A fitted model's guesses for materials that may not exist (not simulated directly)

Task: estimate the ML-r²SCAN result for an amorphous SiO2/HfO2 stack with an oxide layer whose cations are 75% boron and 25% lithium (remark: a learned potential made the glass; this method failed a lab check; the HfO2 is largely crystalline).
Answer: threshold-voltage change (ΔV_TH) -0.58 V

Task: estimate the ML-r²SCAN result for Gd2MgZn4MoO11 (P2, monoclinic).
Answer: ε_∞ 4.6

Task: estimate the ML-r2SCAN+rVV10 result for BaMgB2O5 (C2, monoclinic).
Answer: rigidity modulus 27 GPa

Q: What does ML-r2SCAN+rVV10 give for amorphous Ti53C21H26 (1.954 g/cm3) (remark: a learned potential made the glass)?
A: The Young modulus is 140 GPa.